crystal	symmetry	functional	mean LO phonon frequency ωLO [meV]
silver tungstate	No. 15	ML-r2SCAN meta-GGA	38.6
Sr3AcAl2N5	No. 15	ML-r2SCAN meta-GGA	47.6
LaPS4	No. 2	ML-r2SCAN+rVV10 and r2SCAN	28.5
NaSHfN	P63mc	ML-r2SCAN meta-GGA	51.0
Ag3MoO3F3	R3	ML-r2SCAN meta-GGA	32.3
Sc2Si2O7	P21/m	ML-r2SCAN meta-GGA	83.2
Zn2VN3	No. 44	ML-r2SCAN meta-GGA	79.8
KRbCa2H2C2O8	No. 5	ML-r2SCAN meta-GGA	46.4